formula & space group & method & static dielectric constant \\
\hline
Sr3Mg6S4O19 & Immm & ML-DFT-r2SCAN & 9.8 \\